Estimates, from a fitted model

# ML-estimated band gap energy [eV]
Pb0.02Mn0.98N2O6 = 3.76
Ba2 S2 Se2 Si1 = 3.38
La0.75Pr0.25Br3 = 5.07
Cs3Sb2I5.4Cl3.6 = 2.26
KLiO = 4.05
Al1 B3 Ni4 O10 = 3.96
CuBr1.39Cl0.61 = 1.73
Zr0.81Sc0.19O1.9259 = 5.16
Ag1 Cs1 Nd2 Se4 = 1.75
Tb(RbTe)3 = 2.24
Br2 Ir1 = 1.98
FeCuSe1.98S0.02 = 0.18
BaSm1.8Y0.2Te4 = 1.28
C0.79In0.21N = 4.26
Au3 Li1 S4 Ti1 = 1.55
F1 Li1 Sr1 Te1 = 3.68
Br1 Hg1 Se1 = 2.23
Ga4 In1 Sb6 Sm1 = 0.33
K2PdBr6 (potassium hexabromopalladate) = 1.60
Cl1 H2 K1 O5 = 7.72
KAuI3.85P0.15O12 = 2.62
Ta11.75Sb0.25O29 = 3.97
Ag2 P3 Si1 = 1.35
Eu2Ge0.12Sn0.88S4 = 1.78
Cs0.75K0.25Ge2Se4 = 2.05
S4 Sn1 Te1 Tl2 = 1.52
Zn0.01Hg0.99S = 1.58
K1 O12 S2 Sb3 = 4.31
Ba2 Mn1 O4 = 1.39
Ag1 Al1 Ga4 Se8 = 2.20
Sr2Cu2HfS5 = 1.66
Ba3 K4 Lu6 O22 Zr4 = 4.85